a-C65H35 (mass density 2.209 g cm⁻³) / ML-r²SCAN+rVV10 (remark: a learned potential made the glass) / elastic modulus: 247 GPa
a-Si0.62W0.38O1.79N0.393 / ML-r²SCAN+rVV10 (remark: a learned potential made the glass) / elastic modulus: 72 GPa
amorphous Si46C29H25 at 2.248 g/cm³ / ML-r²SCAN+rVV10 (remark: a learned potential made the glass) / elastic modulus: 133 GPa
amorphous 39.1Al2O3·34.8Nb2O5·26.1HfO2 / ML-r²SCAN+rVV10 (remark: a learned potential made the glass) / elastic modulus: 114 GPa
amorphous 69Al2O3·31Nb2O5 / ML-r²SCAN+rVV10 (remark: a learned potential made the glass) / elastic modulus: 130 GPa
Co72Fe8B20 metallic glass / ML-DFT-r2SCAN (remark: a learned potential made the glass; the modulus is about 15% above a fully relaxed glass's) / elastic modulus: 179 GPa
amorphous Sb13Se63S24 / ML-r²SCAN+rVV10 (remark: a learned potential made the glass) / elastic modulus: 13 GPa
amorphous 68.1La2O3·23.5HfO2·8.4SiO2 / ML-r²SCAN+rVV10 (remark: a learned potential made the glass) / elastic modulus: 85 GPa